Estimates, from a fitted model

Columns: ML-estimated bandgap [eV]; ML-estimated heat of formation [eV/atom]; ML-estimated bulk modulus B [GPa]
HgH6C2SClO 3.97 -0.33 14
RbPrS2O8 7.16 -2.37 52
C0.9Ti0.1O2 (Pa-3, no. 205) 4.09 -1.52 16
Ba2Zn0.184Cd0.016B2S5.2 3.45 -1.43 33
Rb3Ta5O14 3.85 -2.95 120
MgGa2Ni3Ag2S8 1.51 -0.68 71
Cs2SnI2.57Br3.43 1.83 -1.29 11
InSn6Te10 0.30 -0.26 33